These calculated values have been blurred a little, so none is exact.

For F on O's site next to Mg on Al's site in θ-Al2O3 (C2/m), the transition level (-2/0) below Ec at the approximate HSE06 hybrid DFT level of theory is 0.0 eV.
Within approximate HSE06 hybrid DFT, the double donor level (+1/+2) below Ec for the (C_B–C_B) defect complex in h-BN comes to 3.6 eV.
Approximate HSE06 hybrid DFT | the (H_i–Ta_Hf) defect complex in ordered Hf0.5Zr0.5O2 (Pc, alloy in an ordered configuration) | acceptor level (-1/0) below Ec | about 0.4 eV
In this work, the double acceptor level (-2/-1) below Ec for Y on Al's site next to a vacancy of Al in wurtzite AlN (P63mc) (remark: Y_Al–v_Al can rearrange into a lower defect) at the approximate HSE06 hybrid DFT level is 3.5 eV.
With the approximate HSE06 hybrid DFT functional, the triple acceptor level (-3/-2) below Ec for the (O_i–Va_Si) defect complex in β-Si3N4 (remark: v_Si–O_i(-2) can rearrange into a lower defect; v_Si–O_i can rearrange into a lower defect) works out to about 2.3 eV.
Applied to O on N's site next to O on N's site in wurtzite GaN (P63mc), approximate HSE06 hybrid DFT gives the transition level (0/+2) below Ec as 0.36 eV.
In the case of the (O_i–O_i) defect complex in InGaZnO4 (P2/m, alloy in an ordered configuration) (remark: O_i–O_i(-4) may not be converged; at or just beyond a band edge in HSE06), the transition level (-4/-2) below Ec from approximate HSE06 hybrid DFT is about 0.20 eV.
The approximate HSE06 hybrid DFT data give the triple acceptor level (-3/-2) below Ec for the (Mg_Si–B_C) defect complex in 4H-SiC (remark: B_C–Mg_Si can rearrange into a lower defect) as 0.14 eV.
If approximate HSE06 hybrid DFT is used for the (Na_Cu–Cl_O) defect complex in cuprite Cu2O (remark: Cl_O–Na_Cu(-1) has rearranged away from the named sites), the resulting transition level (-1/+1) below Ec is 0.54 eV.
Applied to the (Ta_Hf–Mg_Hf) defect complex in baddeleyite-type HfO2, approximate HSE06 hybrid DFT gives the triple acceptor level (-3/-2) below Ec as about 0.04 eV.
The approximate HSE06 hybrid DFT result for the donor level (0/+1) below Ec of B on Si's site next to O on N's site in Si2N2O (Cmc21) is about 6.4 eV.
Next is the (Va_Ga–Zn_Ga) defect complex in hexagonal GaN (remark: Zn_Ga–v_Ga(-4) may not be converged; Zn_Ga–v_Ga can rearrange into a lower defect), where approximate HSE06 hybrid DFT puts the transition level (-4/-3) below Ec at about -0.16 eV.
